Within ML-r2SCAN on a learned potential's paths, migration of the Si vacancy in Al2 Mg1 N4 Si1 in Pmn21, no. 31 (ion charge: 3, path: the easiest) is found to have a migration barrier of 2.75 eV. Within ML-r2SCAN on a learned potential's paths, C diffusing interstitially in C8 N7 Ta1 in Fm-3m, no. 225 (path: the easiest) is found to have a migration barrier of 1.03 eV. Within ML-HSE06 on a learned potential's paths, Ba migration by the vacancy mechanism in Ba2TlAlO5 in P63/mmc (charge: 2, path: the easiest) is found to have a migration barrier of 1.47 eV. Re diffusing interstitially in B1 Co1 Re2 Zr1 in P4/mmm, no. 123 (path: the easiest) was studied in ML-r2SCAN on a learned potential's paths, where its migration barrier equals 1.08 eV. Within ML-r2SCAN on a learned potential's paths, O diffusing interstitially in Ca18 Mg2 O11 in I4/mcm, no. 140 (path: the easiest) is found to have a migration barrier of 1.32 eV. Migration of the La vacancy in La5 O12 Ta2 in C2/m, no. 12 (ion charge: 3, path: the easiest) was studied in ML-HSE06 on a learned potential's paths, where its migration barrier equals 2.50 eV. Within ML-r2SCAN+U on a learned potential's paths, F migration by the vacancy mechanism in CuSnF6 in R-3 (charge: -1, path: the easiest) is found to have a migration barrier of 0.50 eV. Migration of the Rb vacancy in F2 Mo2 O9 Rb2 Se3 in Cm, no. 8 (ion charge: 1, path: the easiest) was studied in ML-HSE06 on a learned potential's paths, where its migration barrier equals 0.80 eV. Migration of the Al vacancy in Al1 La2 P3 in C2/c, no. 15 (path: the easiest) was studied in ML-HSE06 on a learned potential's paths, where its migration barrier equals 1.61 eV. In diffusing interstitially in Eu1 In9 Ru2 in P6/mmm, no. 191 (path: the easiest) was studied in ML-r2SCAN on a learned potential's paths, where its migration barrier equals 0.54 eV. O migration by the vacancy mechanism in RbNa3(NO3)4 in P-31c (charge: -2, path: the easiest) was studied in ML-HSE06 on a learned potential's paths, where its migration barrier equals 0.71 eV. Within ML-r2SCAN on a learned potential's paths, Zn diffusing interstitially in Gd1 In2 Zn1 in C2/m, no. 12 (path: the easiest) is found to have a migration barrier of 0.28 eV. Migration of the In vacancy in Au1 In3 La1 Sn6 in Fm-3m, no. 225 (path: the easiest) was studied in ML-r2SCAN on a learned potential's paths, where its migration barrier equals 0.52 eV. Migration of the Rh vacancy in Eu1 Rh3 in Pm-3m, no. 221 (path: the easiest) was studied in ML-r2SCAN on a learned potential's paths, where its migration barrier equals 1.32 eV. Within ML-HSE06 on a learned potential's paths, Bi diffusing interstitially in Bi1 Gd1 O3 in P21/m, no. 11 (ion charge: 3, path: the easiest) is found to have a migration barrier of 0.60 eV. Mg diffusing interstitially in As2 F12 Mg1 in I41md, no. 109 (ion charge: 2, path: the easiest) was studied in ML-r2SCAN+rVV10 on a learned potential's paths, where its migration barrier equals 1.33 eV. Gd migration by the vacancy mechanism in Gd7InMo12O48 in Cm (charge: 3, path: the easiest) was studied in ML-r2SCAN on a learned potential's paths, where its migration barrier equals 2.43 eV. Within ML-r2SCAN on a learned potential's paths, migration of the Mg vacancy in Mg2SnO4 (magnesium orthostannate) in Imma, no. 74 (ion charge: 2, path: the easiest) is found to have a migration barrier of 0.71 eV. Within ML-r2SCAN on a learned potential's paths, migration of the Ra vacancy in O21 Ra5 Si8 in C2/c, no. 15 (ion charge: 2, path: the easiest) is found to have a migration barrier of 1.36 eV. Within ML-r2SCAN on a learned potential's paths, migration of the Pd vacancy in Ce1 Pd1 Zn1 in Pnma, no. 62 (path: the easiest) is found to have a migration barrier of 0.90 eV. Within ML-HSE06 on a learned potential's paths, Ba migration by the interstitial mechanism in Ba5MgO6 in C2/m (charge: 2, path: the easiest) is found to have a migration barrier of 0.49 eV. Within ML-r2SCAN on a learned potential's paths, migration of the F vacancy in MgF2 (magnesium fluoride) in Fm-3m, no. 225 (ion charge: -1, path: the easiest) is found to have a migration barrier of 0.35 eV. Within ML-r2SCAN on a learned potential's paths, Ru diffusing interstitially in In3 K1 O8 Ru2 Si1 in Fm-3m, no. 225 (ion charge: 2, path: the easiest) is found to have a migration barrier of 1.13 eV. Migration of the O vacancy in YAlO3 (yttrium orthoaluminate) in Pm-3m, no. 221 (ion charge: -2, path: the easiest) was studied in ML-r2SCAN on a learned potential's paths, where its migration barrier equals 0.47 eV.